Neural-network predictions.

compound & space group & system & theory & result \\
\hline
orthorhombic Ca2ScSbS5 & Cmc21 & 300 K & ML-r²SCAN+rVV10 & κ_lat without phonon-isotope scattering 1.4 W/(m·K) \\
tetragonal ZnNH & P4/nmm & temperature: 300 & ML-r²SCAN+rVV10 & isotopically pure average lattice thermal conductivity at 300 K (r2SCAN, BTE) 12 W/(m·K) \\
triclinic TbS2 & P-1 & temperature: 300 & ML-r2SCAN meta-GGA & isotopically pure average lattice thermal conductivity at 300 K (r2SCAN, BTE) 3 W/(m·K) \\
NaCd4LaSe6 & I41/amd & temperature: 300 & ML-r2SCAN meta-GGA & isotopically pure average lattice thermal conductivity at 300 K (r2SCAN, BTE) 1.0 W/(m·K) \\
trigonal Ag2ScAlO4 & P-3m1 & 300 K & ML-r2SCAN meta-GGA & κ_lat without phonon-isotope scattering 20 W/(m·K) \\
monoclinic Na3PtIn3O8 & C2/m & 300 K & ML-r2SCAN meta-GGA & κ_lat without phonon-isotope scattering 6 W/(m·K) \\
orthorhombic Tm4Cr4SnPb3S16 & Ccc2 & 300 K & ML-r2SCAN meta-GGA & κ_lat without phonon-isotope scattering 1.0 W/(m·K) \\
triclinic Na2Si4O9 & P-1 & - & ML-r2SCAN meta-GGA & isotopically pure average lattice thermal conductivity at 300 K (r2SCAN, BTE) 1.9 W/(m·K) \\